Learned estimates of DFT results for materials that may not exist (not first-principles results):

ML-r2SCAN+rVV10 with HSE06 band edges run on MgGeTe2 (space group R-3m), substitutional N impurity at the Te site (remark: further charges may be stable) finished: transition level above valence band (0/-1) = 0.0 eV
ML-r2SCAN+rVV10 with HSE06 band edges run on MoO3 (molybdenum trioxide) (space group Pnma), substitutional Nb impurity at the Mo site (remark: further charges may be stable) finished: transition level above valence band (0/-1) = 1.5 eV
ML-DD-RSH-CAM run on Al2La4O9 (space group P2_1/c), substitutional vanadium impurity at the Al site (remark: further charges may be stable) finished: transition level above valence band (0/-1) = 5.4 eV
ML-r2SCAN with HSE06 band edges run on ZrCaGeO5 (space group P-1), substitutional Ni impurity at the Ca site (remark: further charges may be stable) finished: transition level above valence band (0/-1) = 4.3 eV
ML-r2SCAN with HSE06 band edges run on ordered BaZr0.5Ti0.5O3 (space group Fm-3m), substitutional Nb impurity at the Zr site (remark: further charges may be stable) finished: transition level above valence band (0/-1) = 3.8 eV
ML-HSE06 run on Hf2MnCaSe6 (space group Cmc2_1), substitutional N impurity at the Se site (remark: further charges may be stable) finished: transition level above valence band (0/-1) = 0.1 eV
ML-r2SCAN+rVV10 with HSE06 band edges run on S18H6F6Br2O4 (space group P2_1/c), missing O atom (remark: further charges may be stable) finished: transition level above valence band (0/-1) = 2.4 eV
ML-HSE06 run on Li3NbO4 (lithium orthoniobate) (space group I-43m), substitutional Zn impurity at the Li site (remark: further charges may be stable) finished: transition level above valence band (0/-1) = 4.8 eV
ML-HSE06 run on YNa3O3 (space group I-43m), substitutional Cr impurity at the Y site (remark: further charges may be stable) finished: transition level above valence band (0/-1) = 3.9 eV
ML-HSE06 run on Rb2Ta2WTeO12 (space group C2/m), interstitial O (remark: further charges may be stable) finished: transition level above valence band (0/-1) = 2.4 eV
ML-HSE06 run on InAs (indium arsenide) (space group P6_3mc), substitutional C impurity at the As site (remark: further charges may be stable) finished: transition level above valence band (0/-1) = 0.0 eV
ML-HSE06 run on AgNdS2 (space group P-31m), missing S atom (remark: further charges may be stable; 4f levels left out) finished: transition level above valence band (0/-1) = 2.4 eV
ML-r2SCAN+rVV10 with HSE06 band edges run on C8H8N4O2 (space group P-1), substitutional F impurity at the O site (remark: further charges may be stable) finished: transition level above valence band (0/-1) = 3.0 eV
ML-DD-RSH-CAM run on ordered Mg0.5Hg0.5S (space group Pna2_1), substitutional Ti impurity at the Mg site (remark: further charges may be stable) finished: transition level above valence band (0/-1) = 3.2 eV
ML-HSE06 run on GaAlF6 (space group R-3), Ga on F's site (remark: further charges may be stable) finished: transition level above valence band (0/-1) = 7.2 eV
ML-r2SCAN with HSE06 band edges run on ordered AgIn0.5Ga0.5S2 (space group I-4), substitutional Sc impurity at the Ga site (remark: further charges may be stable) finished: transition level above valence band (0/-1) = 2.3 eV